In2RbCs2F9 in Pbca, No. 61; ML-r2SCAN; highest polar longitudinal frequency 541 cm-1
Sc3Si4Sb9Te18S10 in P-1, No. 2; ML-r²SCAN and r²SCAN+rVV10; highest polar longitudinal frequency 525 cm-1
ordered AlP0.5As0.5 in I-42d, No. 122; ML-r²SCAN and r²SCAN+rVV10; highest polar longitudinal frequency 465 cm-1
Ba6Te2O3S in C2/m; ML-r²SCAN+rVV10 and r²SCAN; highest polar longitudinal frequency 373 cm-1
MnCs3I6 in P2_1/c, No. 14; ML-r²SCAN+U+rVV10 and HSE06; highest polar longitudinal frequency 193 cm-1
inverse weberite MnVF5·2H2O; ML-r²SCAN+U and HSE06; highest polar longitudinal frequency 3721 cm-1
GaIn2YS6 in P2_1/m, No. 11; ML-r²SCAN and r²SCAN+rVV10; highest polar longitudinal frequency 411 cm-1
BaB2C2 in Pmn21; ML-r2SCAN; highest polar longitudinal frequency 1208 cm-1
Zn2BeAs12 in R32, No. 155; ML-r2SCAN; highest polar longitudinal frequency 460 cm-1
KZnPO4 in Pna21; ML-r²SCAN and HSE06; highest polar longitudinal frequency 1179 cm-1
CaCuPt2O6 in C2/m; ML-r²SCAN+U and HSE06; highest polar longitudinal frequency 681 cm-1
SrV3N8 in C2/m; ML-PBEsol+U; highest polar longitudinal frequency 1626 cm-1
SnHfSr2N4 in P2/m, No. 10; ML-r2SCAN; highest polar longitudinal frequency 614 cm-1
VBi2RbO6 in Cc, No. 9; ML-r²SCAN and r²SCAN+rVV10; highest polar longitudinal frequency 913 cm-1
ordered SrCa2C2I0.25Cl1.75O6 in Cmcm, No. 63; ML-r2SCAN; highest polar longitudinal frequency 1703 cm-1
Al3CO2 in P3, No. 143; ML-r2SCAN; highest polar longitudinal frequency 948 cm-1
IrSiTe in P213; ML-r2SCAN; highest polar longitudinal frequency 387 cm-1
Cu4Ho4LaSi8O28 in P-1, No. 2; ML-r²SCAN and HSE06; highest polar longitudinal frequency 1163 cm-1
GeSeS in C2/m, No. 12; ML-r²SCAN+rVV10 and r²SCAN; highest polar longitudinal frequency 403 cm-1
zinc orthovanadate in R-3m, No. 166; ML-r2SCAN; highest polar longitudinal frequency 949 cm-1
Hf2FeSr2O7 in P-42_1m, No. 113; ML-r²SCAN+U and HSE06; highest polar longitudinal frequency 773 cm-1
Ba2SiSe4 in P2_1/m, No. 11; ML-r²SCAN+rVV10 and r²SCAN; highest polar longitudinal frequency 445 cm-1
zinc silicate in I-42m, No. 121; ML-r2SCAN; highest polar longitudinal frequency 991 cm-1
CoGdSr3S6 in R-3c, No. 167; ML-r²SCAN and HSE06; highest polar longitudinal frequency 331 cm-1
WZrMn2O8 in Cmmm, No. 65; ML-r²SCAN+U and HSE06; highest polar longitudinal frequency 855 cm-1
RbPdH2P2O6 in Cmc2_1, No. 36; ML-r²SCAN+U and HSE06; highest polar longitudinal frequency 2844 cm-1
Y6K2As2SO12 in P-1, No. 2; ML-r²SCAN+rVV10 and r²SCAN; highest polar longitudinal frequency 788 cm-1
HgCs3Fr3Se4 in P6_3mc, No. 186; ML-r²SCAN and r²SCAN+rVV10; highest polar longitudinal frequency 166 cm-1
La11FeAs4WS3O24 in P2/c; ML-r2SCAN; highest polar longitudinal frequency 829 cm-1
Sb2Se2S in Pnma, No. 62; ML-r²SCAN+rVV10 and r²SCAN; highest polar longitudinal frequency 312 cm-1
MgAl4O7 in C2/c; ML-r2SCAN; highest polar longitudinal frequency 1022 cm-1
Fe9ZnNb4Sr8O34 in Cmmm, No. 65; ML-r²SCAN+U and HSE06; highest polar longitudinal frequency 793 cm-1